| Compound | Symmetry | System | Method | Remark | Transition level above valence band (0/-1) [eV] |
|---|---|---|---|---|---|
| Cd2GeSiP4 | I-4 | aluminum-on-silicon substitution | ML-r2SCAN with HSE06 band edges | further charges may be stable | 0.04 |
| Li4P2S6 | P-3m1 | arsenic-on-sulfur substitution | ML-HSE06 | further charges may be stable | 1.80 |
| Mg2HfO4 | C2/m | lithium-on-magnesium substitution | ML-HSE06 | further charges may be stable | 0.78 |
| Ba2Ca(BO3)2 | C2/m | lithium-on-calcium substitution | ML-DD-RSH-CAM | further charges may be stable | 2.18 |
| AlSi3N5 | P2_12_12_1 | antisite nitrogen on the silicon sublattice | ML-r2SCAN with HSE06 band edges | further charges may be stable | 2.92 |
| Al2Ge2O7 | C2/c | ytterbium-on-aluminum substitution | ML-HSE06 | further charges may be stable | 4.80 |
| Zn2SbN3 | Cmc2_1 | antisite zinc on the antimony sublattice | ML-HSE06 | further charges may be stable | 0.86 |
| GeO2 | P4_2/mnm | chlorine-on-oxygen substitution | ML-HSE06 | further charges may be stable | 3.97 |
| GaS | P63/mmc | F on S's site | ML-r2SCAN+rVV10 with HSE06 band edges | further charges may be stable | 1.35 |
| KOsF6 | R-3 | sulfur-on-fluorine substitution | ML-r2SCAN+rVV10 with HSE06 band edges | further charges may be stable | 3.26 |
| Ge2SeS3 | Cm | P on Ge's site | ML-r2SCAN+rVV10 with HSE06 band edges | further charges may be stable | 1.95 |
| hercynite (FeAl2O4) | - | iridium-on-aluminum substitution | ML-HSE06 | further charges may be stable | 2.73 |
| W2SeS3 | Pm | barium-on-tungsten substitution | ML-r2SCAN+rVV10 with HSE06 band edges | further charges may be stable | 0.38 |
| Mg3ZnO4 | Pm-3m | protactinium-on-magnesium substitution | ML-r2SCAN with HSE06 band edges | further charges may be stable | 4.40 |
| Cd2TeSe | I-42d | lithium-on-cadmium substitution | ML-r2SCAN+rVV10 with HSE06 band edges | further charges may be stable | 0.06 |
| InGeSe | R-3m | antimony-on-selenium substitution | ML-HSE06 | further charges may be stable | 0.05 |
| SrAl3GaSiP6 | Fmmm | phosphorus self-interstitial | ML-r2SCAN+rVV10 with HSE06 band edges | further charges may be stable | 1.06 |
| GdMo2SbO9 | C2/c | antisite antimony on the gadolinium sublattice | ML-DD-RSH-CAM | further charges may be stable | 4.47 |
| wurtz-stannite Li2CdSnS4 | - | nitrogen-on-sulfur substitution | ML-DD-RSH-CAM | further charges may be stable | 2.22 |
| CsNd6MgBiSe12 | P-1 | Fe on Mg's site | ML-HSE06 | further charges may be stable; 4f levels left out | 1.89 |
| RbYMnTe3 | Cmcm | vacant manganese site | ML-r2SCAN with HSE06 band edges | further charges may be stable | 0.57 |
| AgMg2AlTe4 | I-4 | antisite silver on the aluminum sublattice | ML-HSE06 | further charges may be stable | 0.58 |
| ZnAlON | Pmc2_1 | cobalt-on-zinc substitution | ML-DD-RSH-CAM | further charges may be stable | 4.35 |
| BaZnAsF | P4/nmm | potassium-on-barium substitution | ML-DD-RSH-CAM | further charges may be stable | 0.03 |